Ti3Fe/a-ZrO2 stack
functional: ML-r²SCAN
remark: a learned potential made the glass; this method failed a lab check
gate electrode EWF: 3.73 eV

silver magnesium aluminum selenide AgMg2AlSe4 (space group I-42m), substitutional nitrogen impurity at the selenium site (NSe)
functional: ML-DD-RSH-CAM
remark: further charges may be stable
E(-1/0) - E_VBM: 1.05 eV

Pu3Hg9Se2S4I18 (space group C2)
functional: ML-r2SCAN+rVV10
effective mass of a hole (m*h): 3.01 m_e

bismuth scandium tin selenide BiSc3Sn12Se18 (space group R-3), (11-20) face
functional: ML-r2SCAN+rVV10
specific surface energy: 0.40 J/m2

UFe5Si6B2(120) surface (space group Pma2)
functional: ML-r²SCAN
specific surface energy: 1.96 J/m2

scandium sesquitelluride (space group Fddd), interstitial hydrogen (H_i)
functional: an ML model of the study of a defect (r2SCAN+rVV10, against HSE06's band edges)
remark: further charges may be stable
defect formation energy for a midgap Fermi level, minimized over the allowed atomic chemical potentials: 1.75 eV

GaN/a-Al0.9Ho0.1O1.5 interface
functional: ML-r2SCAN with hybrid band edges
remark: a learned potential made the glass; this method failed a lab check; 4f levels left out
CBO (insulator relative to the semiconductor): 2.46 eV

RhPb2/Si(110) Schottky junction, with segregated Hf
functional: ML-r²SCAN
interface energy E_int: 0.01 J/m2

InAs/InxGa1−xAs (x = 0.3125) heterostructure, (001) orientation, at the in-plane lattice constant of GaAs
functional: ML-HSE06 + spin-orbit coupling
remark: this method failed a lab check
VBO (first layer relative to the second layer): 0.22 eV

actinium aluminum phosphide Ac2AlP3 (space group Pnma)
functional: ML-r2SCAN+rVV10
effective mass of a hole (m*h): 0.74 m_e

Ca7SCl12 (space group R-3)
functional: ML-r2SCAN+rVV10
estimated electronic band gap: 5.23 eV

Mg-In-Sn-Pd compound MgIn15Sn3Pd8 (space group P1)
functional: ML-r²SCAN
estimated electronic band gap: 0.00 eV

P63/mmc Ti2AlC(0001) on Fd-3m MgAl2O4(110)
functional: ML-r2SCAN+rVV10 with HSE06 band edges
remark: this method failed a lab check
φBn: 2.57 eV

calcium zinc arsenide CaZn2As2 (space group P-3m1), substitutional chromium impurity at the zinc site (CrZn)
functional: ML-r2SCAN with HSE06 band edges
remark: further charges may be stable
E(0/+1) - E_VBM: 0.10 eV

neodymium manganese titanium oxide Nd2MnTiO6 (space group P2_1/c)
functional: ML-r²SCAN
G-modulus: 73 GPa

Sc-Cu-Pd-Au compound ScCu2PdAu4 (space group Fm-3m)
functional: ML-r²SCAN
estimated electronic band gap: 0.00 eV